| Compound | Space group | Functional | Result |
|---|---|---|---|
| BaNiO3(10-10) with a CuAl2(110) overlayer | - | ML-r²SCAN+rVV10 | shortest nearest-neighbour distance across the interface 1.74 Å |
| monoclinic ScNaTeSe | P2_1 | ML-r²SCAN+rVV10 and r²SCAN | maximum e33 over all directions 0.26 C m⁻² |
| hexagonal Rb3Co3Si6Sn2 | P6_3 | ML-r2SCAN | magnetic moment per atom 0.001 μB per atom |
| orthorhombic Mg8NiMo2 | Immm | ML-r2SCAN | mean atomic volume 18.7 Å³/atom |